These calculated values have been blurred a little, so none is exact

| Crystal | Case | Method | Remark | Binding energy for all-neutral constituents [eV] |
|---|---|---|---|---|
| monoclinic HfO2 | nearest-neighbour configuration of an extra N atom between lattice sites and F on the O sublattice | approximate HSE06 | F_O–N_i can rearrange into a lower defect; N_i can rearrange into a lower defect | 3.6 |